# Surrogate-model predictions for real and hypothetical materials

We ran ML-DFT-r2SCAN on the (01-12) surface of LiCrTc2O6 (R3) and found that its ionization potential is 4.73 eV.
We ran ML-DFT-r2SCAN on the (010) surface of Sr2InSbTe5 (Cmc21) and found that its ionization potential is 5.19 eV.
We ran ML-DFT-r2SCAN on a (1 0 0)-oriented Th₂Si₂NbN₇ surface (P4̄2₁m) and found that its ionization potential is 4.90 eV.
We ran ML-DFT-r2SCAN on a (0 1 1)-oriented Ca₂P₂S₆ surface (P2₁/c) and found that its ionization potential is 6.19 eV.